Surrogate-model predictions

{"compound": "In4Se3(010) (Pnnm) on a BaPbO3(001) (Imma) substrate", "method": "surrogate r²SCAN+rVV10", "ideal work of separation [J/m^2]": 0.8}
{"compound": "ScPtSb(110) (F-43m) on a GeSe(001) (Pnma) substrate", "method": "surrogate r²SCAN+rVV10", "ideal work of separation [J/m^2]": 1.01}
{"compound": "LaPd3(110) (Pm-3m) on an OsAs2(101) (Pnnm) substrate", "method": "surrogate r²SCAN+rVV10", "remark": "this method failed a lab check: work of separation", "ideal work of separation [J/m^2]": 2.6}
{"compound": "Fm-3m Ag(110) on P63/mmc ScTe(10-10)", "method": "surrogate r²SCAN+rVV10", "ideal work of separation [J/m^2]": 0.7}
{"compound": "Rh(111) on Ta-ended TaB2(0001) (aluminium diboride structure)", "method": "surrogate r²SCAN+rVV10", "remark": "this method has passed no lab check, and failed one on pairs that react", "ideal work of separation [J/m^2]": 6.21}
{"compound": "CuAu(110) (P4/mmm) on a Zr5Si3(0001) (P6_3/mcm) substrate", "method": "surrogate r²SCAN+rVV10", "ideal work of separation [J/m^2]": 3.24}
{"compound": "ZnWO4(010) (P2/c) on an AlSb(110) (F-43m) substrate", "method": "surrogate r²SCAN+rVV10", "ideal work of separation [J/m^2]": 0.31}
{"compound": "Ni2Si(101) (Pnma) on a TiAl(101) (P4/mmm) substrate", "method": "surrogate r²SCAN+rVV10", "ideal work of separation [J/m^2]": 3.91}
{"compound": "P6/mmm YGa2(10-11) on P-62m CaAgAs(10-10)", "method": "surrogate r²SCAN+rVV10", "remark": "this method failed a lab check: work of separation", "ideal work of separation [J/m^2]": 1.89}
{"compound": "LiTl(100) (Pm-3m) on a NdCd(100) (Pm-3m) substrate", "method": "surrogate r²SCAN+rVV10", "ideal work of separation [J/m^2]": 1.77}
{"compound": "Mg(0001) (P6_3/mmc) on a SiO2(001) (P4_12_12) substrate", "method": "surrogate r²SCAN+rVV10", "remark": "this method failed a lab check: work of separation", "ideal work of separation [J/m^2]": 1.97}
{"compound": "film of Re(0001) on ZrSi(210)", "method": "surrogate r²SCAN+rVV10", "remark": "this method has passed no lab check, and failed one on pairs that react", "ideal work of separation [J/m^2]": 3.63}
{"compound": "YPt2(111) (Fd-3m) on a Ta2Te3(20-1) (C2/m) substrate", "method": "surrogate r²SCAN+rVV10", "ideal work of separation [J/m^2]": 1.34}
{"compound": "CuSe2(101) (Pnnm) on a K(110) (Im-3m) substrate", "method": "surrogate r²SCAN+rVV10", "ideal work of separation [J/m^2]": 1.42}
{"compound": "MoSi2(110) (I4/mmm) on a ThO2(111) (Fm-3m) substrate", "method": "surrogate r²SCAN+rVV10", "remark": "this method failed a lab check: work of separation", "ideal work of separation [J/m^2]": 1.05}
{"compound": "FeNi(001) (P4/mmm) on a SiGe(110) (F-43m) substrate", "method": "surrogate r²SCAN+rVV10", "remark": "this method failed a lab check: work of separation", "ideal work of separation [J/m^2]": 2.8}